These calculated values have been blurred a little, so none is exact

{"compound": "monoclinic HfO2", "space_group": "P21/c", "system": "Cu_i–Sc_Hf center", "method": "approximate HSE06", "binding energy of the complex for (Sc_Hf–Cu_i)[2+] from Sc_Hf[-] + Cu_i[3+] (> 0 is attractive) [eV]": 1.19}
{"compound": "3C-SiC", "space_group": "F-43m", "system": "V_Si–B_C center", "method": "approximate HSE06", "remark": "B_C–v_Si(+1) can rearrange into a lower defect; v_Si can rearrange into a lower defect", "binding energy of the complex for (B_C–V_Si)[+] from B_C[+] + V_Si[0] (> 0 is attractive) [eV]": 1.61}